Learned estimates of DFT results for known or invented materials (not first-principles results):

| formula | method | remark | electron barrier [eV] |
|---|---|---|---|
| Ca₀.₉Tb₀.₁O₁.₀₅ on a GaAs substrate | ML-r2SCAN with hybrid band edges | a learned potential made the glass; this method failed a lab check; 4f levels left out | 1.39 |
| In₀.₆Dy₀.₄O₁.₅ on a GaN substrate | ML-r2SCAN with hybrid band edges | a learned potential made the glass; this method failed a lab check; 4f levels left out | -0.81 |
| Ti₀.₉Sc₀.₁O₁.₉₅ on a GaAs substrate | ML-r2SCAN with hybrid band edges | a learned potential made the glass; this method failed a lab check | 0.63 |
| Ho₀.₈Ta₀.₂O₁.₇ on a MoSe₂ monolayer substrate | ML-r2SCAN with hybrid band edges | a learned potential made the glass; this method failed a lab check; 4f levels left out | 2.74 |
| Y₂Ti₂O₇ on a GaN substrate | ML-r2SCAN with hybrid band edges | a learned potential made the glass; this method failed a lab check | 1.05 |
| Be₂Tm₂O₅ on a 4H-SiC substrate | ML-r2SCAN with hybrid band edges | a learned potential made the glass; this method failed a lab check; 4f levels left out | 0.86 |
| Be₀.₇Y₀.₃O₁.₁₅ on a GaP substrate | ML-r2SCAN with hybrid band edges | a learned potential made the glass; this method failed a lab check | 2.06 |
| Be₀.₆Zr₀.₄O₁.₄ on a Si substrate | ML-r2SCAN with hybrid band edges | a learned potential made the glass; this method failed a lab check | 1.65 |
| Nb₀.₉Ti₀.₁O₂.₄₅ on a 4H-SiC substrate | ML-r2SCAN with hybrid band edges | a learned potential made the glass; this method failed a lab check | -0.20 |
| Ti₀.₆Ca₀.₄O₁.₁₆N₀.₂₉ on a GaN substrate | ML-r2SCAN with hybrid band edges | a learned potential made the glass; this method failed a lab check | 0.98 |
| Al₀.₇Sn₀.₃ON₀.₄₃ on an AlGaAs₂ substrate | ML-r2SCAN with hybrid band edges | a learned potential made the glass; this method failed a lab check | -0.42 |
| BeO on a WSe₂ monolayer substrate | ML-r2SCAN with hybrid band edges | a learned potential made the glass; this method failed a lab check | 3.28 |
| Lu₀.₆Ta₀.₄O₁.₉ on an InGaAs₂ substrate | ML-r2SCAN with hybrid band edges | a learned potential made the glass; this method failed a lab check | 2.67 |
| ErYO₃ on a GaN substrate | ML-r2SCAN with hybrid band edges | a learned potential made the glass; this method failed a lab check; 4f levels left out | 1.31 |
| amorphous TaYO4 on Si | ML-r2SCAN with hybrid band edges | a learned potential made the glass; this method failed a lab check | 1.15 |
| Ga₀.₆Y₀.₄O₁.₂₉N₀.₁₄ on a MoS₂ monolayer substrate | ML-r2SCAN with hybrid band edges | a learned potential made the glass; this method failed a lab check | 1.80 |
| MgO on an InGaP₂ substrate | ML-r2SCAN with hybrid band edges | a learned potential made the glass; this method failed a lab check | 1.43 |
| P₂O₃ on an InGaSb₂ substrate | ML-r2SCAN with hybrid band edges | a learned potential made the glass; this method failed a lab check | 4.57 |
| YₓZr₁₋ₓO₂ (x = 0.8) on an InGaAs₂ substrate | ML-r2SCAN with hybrid band edges | a learned potential made the glass; this method failed a lab check | 2.72 |
| In₀.₈Ge₀.₂O₁.₆ on a WSe₂ monolayer substrate | ML-r2SCAN with hybrid band edges | a learned potential made the glass; this method failed a lab check | -1.49 |
| amorphous AlNdO3 on SiGe | ML-r2SCAN with hybrid band edges | a learned potential made the glass; this method failed a lab check; 4f levels left out | 2.32 |
| Hf₀.₈Al₀.₂O₁.₉ on an AlGaAs₂ substrate | ML-r2SCAN with hybrid band edges | a learned potential made the glass; this method failed a lab check | 1.43 |
| Nb₀.₇Al₀.₃O₂.₂ on a Ge substrate | ML-r2SCAN with hybrid band edges | a learned potential made the glass; this method failed a lab check | 1.35 |
| Si₀.₈Nb₀.₂O₂.₁ on a Si substrate | ML-r2SCAN with hybrid band edges | a learned potential made the glass; this method failed a lab check | 1.57 |